At room temperature, Rb2MoBr6 has an ML-estimated bulk modulus of 14 gigapascals.
At room temperature, Ta0.11Mo0.89B2 has an ML-estimated bulk modulus of 370 gigapascals.
At room temperature, EuGa2Ni has an ML-estimated bulk modulus of 80 gigapascals.
At room temperature, P63/mmc AlAg3 has an ML-estimated bulk modulus of 120 gigapascals.
At room temperature, Sr0.96Ca0.04O has an ML-estimated bulk modulus of 100 gigapascals.
At room temperature, InMg2C has an ML-estimated bulk modulus of 78 gigapascals.
At room temperature, Tm2Te4S11 has an ML-estimated bulk modulus of 24 gigapascals.
At room temperature, In3Te2S3 has an ML-estimated bulk modulus of 27 gigapascals.
At room temperature, V4Cu2Ni3TeO18 has an ML-estimated bulk modulus of 150 gigapascals.